# Neural-network predictions for known or invented materials

Ba2P2S6 in P-1 was studied in ML-r2SCAN+rVV10 (remark: without LO-TO splitting), where its top optical phonon equals 607 cm-1.

Fe2SrO4 in Pnma was studied in ML-r2SCAN+U (remark: without LO-TO splitting), where its top optical phonon equals 633 cm-1.

Within ML-r2SCANh, Ca5Te3W3O20 in I41/amd (remark: without LO-TO splitting) is found to have a top optical phonon of 965 cm-1.

CdSeO3 in P21/c was studied in ML-r2SCAN meta-GGA (remark: without LO-TO splitting), where its top optical phonon equals 825 cm-1.

Ge3NiP2 in C2/m was studied in ML-r2SCAN+rVV10 (remark: without LO-TO splitting), where its top optical phonon equals 386 cm-1.

Sn7BeLaSe14 in C2/m was studied in ML-r2SCAN+rVV10 (remark: without LO-TO splitting), where its top optical phonon equals 388 cm-1.

Ga6Sn2Se15S5 in I-42d was studied in ML-r2SCAN meta-GGA (remark: without LO-TO splitting), where its top optical phonon equals 356 cm-1.

BiCs3Te3 in C2/c was studied in ML-r2SCAN+rVV10 (remark: without LO-TO splitting), where its top optical phonon equals 146 cm-1.

Within ML-r2SCAN meta-GGA, SrGeTeO6 in P312 (remark: without LO-TO splitting) is found to have a top optical phonon of 714 cm-1.

C2H8Pr2F6LiNO in Cmcm was studied in ML-r2SCAN+rVV10 (remark: without LO-TO splitting), where its top optical phonon equals 3661 cm-1.

Ag3Na4Rb12KF20 in P-43n was studied in ML-r2SCAN meta-GGA (remark: without LO-TO splitting), where its top optical phonon equals 354 cm-1.

Within ML-r2SCAN meta-GGA, C13H13N4O7P in P-1 (remark: without LO-TO splitting) is found to have a top optical phonon of 3403 cm-1.

Within ML-r2SCAN meta-GGA, GaTcTi in P-3m1 (remark: without LO-TO splitting) is found to have a top optical phonon of 302 cm-1.

In5Pd3Sc2 in Cmc21 was studied in ML-r2SCAN meta-GGA (remark: without LO-TO splitting), where its top optical phonon equals 202 cm-1.

Within ML-r2SCAN meta-GGA, Zn2CdS3 in Cmc21 (remark: without LO-TO splitting) is found to have a top optical phonon of 325 cm-1.

C16H14BrNO4 in P21 was studied in ML-r2SCAN+rVV10 (remark: without LO-TO splitting), where its top optical phonon equals 3202 cm-1.